A fitted model's guesses (not calculations).

Within ML-DFT (r2SCAN), orthorhombic O2 Rb1 [Cccm, no. 66] is found to have a net spin moment of 0.090 μB/atom.